# Learned estimates of DFT results

Calculations on In<sub>0.0625</sub>Al<sub>0.9375</sub>As<sub>0.625</sub>P<sub>0.375</sub>/GaAsSb (Sb content 43.75%) on GaAs(001) with ML-HSE06 + SOC (remark: this method failed a lab check) yield a conduction-band offset (second layer minus the first layer) of 0.19 eV.